Rough figures, taken from calculations and perturbed at random

wurtzite AlN, zinc replacing an aluminum atom paired with the aluminum vacancy
functional: approximate HSE06
remark: Zn_Al–v_Al can rearrange into a lower defect; v_Al can rearrange into a lower defect
neutral-state association energy: 0.57 eV

monoclinic HfO2, Cu_i interstitial beside a Sn_Hf substitution
functional: approximate HSE06
remark: some electrons of Sn_Hf–Cu_i(-3) may be the host's own; the host may rearrange around Sn_Hf–Cu_i(-3)
pair binding energy at total charge -3: 0.3 eV

2H-MoS2 (space group P63/mmc), single Ti atom replacing Mo immediately neighbouring one Cl atom in place of a host S atom
functional: approximate HSE06
binding energy associated with Cl_S(+1) + Ti_Mo(-2) → Cl_S–Ti_Mo(-1): 1.5 eV

orthorhombic Si2N2O, complex of B replacing a Si atom and P replacing a Si atom
functional: approximate HSE06
binding energy of the pair in charge state +1: 0 eV

monoclinic ZrO2, O vacancy directly beside the F-on-O substitution
functional: approximate HSE06
stabilization energy of the pair in F_O(+1) + v_O(0) → F_O–v_O(+1): 0.15 eV

wurtzite GaN, single As atom replacing N and substitutional Mn on the Ga site on neighbouring sites
functional: approximate HSE06
binding energy evaluated at the conduction band's bottom: -0.33 eV

theta-Al2O3 (space group C2/m), single O vacancy immediately neighbouring one N atom in place of a host O atom
functional: approximate HSE06
remark: a lower state of N_O–v_O(+2) may be missing
defect-pair binding energy for N_O(0) + v_O(+2) → N_O–v_O(+2): 0.1 eV

hexagonal La2O3 (space group P-3m1), complex of nitrogen in place of one oxygen atom and an yttrium atom occupying a lanthanum site
functional: approximate HSE06
remark: the host may rearrange around N_O–Y_La(+3); the host may rearrange around N_O(+3); N_O(+3) may not be converged
defect-pair binding energy for N_O(+3) + Y_La(0) → N_O–Y_La(+3): 0.23 eV

zinc-blende InP (space group F-43m), C at a site normally held by P next to one Be atom in place of a host In atom
functional: approximate HSE06
remark: Be_In–C_P(+3) has rearranged away from the named sites
complex binding energy with E_F at the valence band's top: 1.01 eV

cubic Y2O3 (space group Ia-3), nearest-neighbour pair of one Ca atom in place of a host Y atom and the V_Y defect
functional: approximate HSE06
remark: the host may rearrange around Ca_Y–v_Y(-1)
defect-pair binding energy for Ca_Y(-1) + v_Y(0) → Ca_Y–v_Y(-1): 0.42 eV

rock-salt MgO, complex of one Ti atom in place of a host Mg atom and a single Mg vacancy at nearest-neighbour separation
functional: approximate HSE06
binding energy for Ti_Mg(+2) + v_Mg(-1) → Ti_Mg–v_Mg(+1): 1.32 eV

CuAu-I ordered InGaAs2 (space group P-4m2), Te occupying one As site as a nearest neighbour of the Si_Ga substitutional defect, an ordered alloy
functional: approximate HSE06
binding energy with the Fermi level at the valence band's top: -0.53 eV

bulk 2H-WS2, Cl_S substitutional defect immediately neighbouring Cl at a site normally held by S
functional: approximate HSE06
binding energy of the pair in charge state -1: 0.13 eV

beta-Si3N4, interstitial O immediately neighbouring interstitial O
functional: approximate HSE06
remark: O_i–O_i can rearrange into a lower defect
binding energy in the neutral charge state: 1.35 eV

4H-SiC (space group P63mc), Cl on C's site next to Sc on Si's site
functional: approximate HSE06
binding energy (positive if they attract) (between neutral defects): 3.39 eV

silicon, extra, interstitial Cl atom beside Bi on the Si site
functional: approximate HSE06
remark: Bi_Si–Cl_i(+2) is lower with its parts further apart
pair binding energy (Bi_Si(+1) + Cl_i(+1) → Bi_Si–Cl_i(+2)): -0.06 eV

bixbyite Sc2O3, aluminum substituting for scandium paired with nitrogen in place of one oxygen atom
functional: approximate HSE06
binding energy for E_F pinned at mid-gap: -0.51 eV

cubic GaAs, Si_As-V_Ga pair
functional: approximate HSE06
remark: Si_As–v_Ga(0) can rearrange into a lower defect; Si_As–v_Ga can rearrange into a lower defect; v_Ga can rearrange into a lower defect
binding energy evaluated at the valence band's top: 1.25 eV

crystalline InGaZnO4, with Ga and Zn ordered in rows, nearest-neighbour pair of Hf on the In sublattice and an interstitial F atom
functional: approximate HSE06
remark: the host may rearrange around Hf_In–F_i(+1); Hf_In–F_i can rearrange into a lower defect; F_i can rearrange into a lower defect
binding energy (positive if they attract) (Hf_In(+1) + F_i(0) → Hf_In–F_i(+1)): -0.24 eV

C (space group Fd-3m), interstitial C atom in the first coordination shell of N substituting for C
functional: approximate HSE06
fixed-charge binding energy (q = +1): 2.89 eV

c-BAs, vacant boron site beside a C_As substitution
functional: approximate HSE06
binding energy in the neutral charge state: 1.51 eV

B4 ZnO, Zn interstitial as a nearest neighbour of a single Ag atom replacing Zn
functional: approximate HSE06
binding energy of the pair in charge state +1: 1.74 eV

rutile GeO2 (space group P42/mnm), complex of Al substituting for Ge and Al on the Ge sublattice at nearest-neighbour separation
functional: approximate HSE06
binding energy (positive if they attract) (between neutral defects): 0.31 eV

cubic CaF2, O_F-Y_Ca pair
functional: approximate HSE06
complex binding energy with E_F at mid-gap: 0.91 eV